- Ta6ZnAg2Ru9 (P1): ML-r2SCAN ferromagnetic stabilization energy relative to the lowest competing magnetic order -1 meV per magnetic atom
- CaAlCuTeS4 (P4/mmm), at 300 K: ML-r2SCAN percent of heat-carrying phonon scattering due to four-phonon processes 13.8
- Ag2CdGeS4 (Pna21), Sb on Ge's site: ML-r2SCAN, against HSE06's band edges deepest defect level measured from the nearest band edge 0.66 eV
- trigonal LiSr2(SO4)2(OH) (P31, #144): ML-r2SCAN + spin-orbit coupling magnitude of the conduction-band spin splitting 0.0 meV